# ML estimates for possibly hypothetical materials

- MgBeGe₂N₄ (No. 31): an ML model of a calculation of effective masses (r²SCAN on HSE06's structure, without spin-orbit coupling) mean hole mass 1.35 mₑ
- NaKLa₂Ti₄O₁₂ (No. 1): ML-r²SCAN hole mass 3.11 m_e
- Nb₂Se₄O₁₃ (No. 13): ML-r²SCAN hole mass 4.7 m_e
- C₁₆H₁₆O₅Se (No. 2): ML-r²SCAN+rVV10 hole mass 8.5 m_e
- FeTi₂SbO₈ (No. 12): ML-r²SCAN+U hole mass 1.75 m_e
- Mg₂ZnO₃ (No. 164): ML-r²SCAN, averaged at 300 K, over all directions mean hole mass 2.30 mₑ
- Si₇H₅Cl₂FTc₂O₃ (No. 2): ML-r²SCAN+rVV10 hole mass 3.6 m_e
- Ge₆TeH₅NO₅ (No. 14): ML-r²SCAN+rVV10 hole mass 1.95 m_e
- C₃H₁₁Cl₃InNTi (No. 14): ML-r²SCAN+rVV10 hole mass 5.7 m_e
- Mg₄HfN₄ (No. 10): ML-r²SCAN hole mass 1.52 m_e
- AlCrF₅ (No. 71): ML-r²SCAN+U hole mass 7.9 m_e
- ScSbSe₃ (No. 62): ML-r²SCAN hole mass 1.02 m_e
- CsAlPo₂ (No. 146): ML-r²SCAN+rVV10 hole mass 1.05 m_e
- Pb2OBrF (Cmme): ML-r²SCAN hole mass 1.71 m_e
- Ba₃FeThS₆ (No. 167): ML-r²SCAN+rVV10 hole mass 8.5 m_e
- VMo₃As₃SO₁₅F₅ (No. 2): ML-r²SCAN+U hole mass 8.9 m_e
- Ba₂YV₃O₁₁ (No. 14): ML-r²SCAN+U hole mass 11.0 m_e
- MgTaO3 (Pbcn): ML-r²SCAN hole mass 2.20 m_e
- K3MgTi7O16 (P1): ML-r²SCAN+U hole mass 16.6 m_e
- Ba₂TiTe₄ (No. 11): ML-r²SCAN+rVV10 hole mass 0.77 m_e
- Cs₄K₈Cu₂PoP₄ (No. 194): ML-r²SCAN+rVV10 hole mass 4.6 m_e
- Ho₃Ge₅Sb₃O₁₈ (No. 178): ML-r²SCAN hole mass 3.7 m_e
- Mg4Ni2TcO8 (Pmmn): ML-r²SCAN+U hole mass 5.2 m_e
- Cd2BrCl3 (Pm): ML-r²SCAN+rVV10 hole mass 1.95 m_e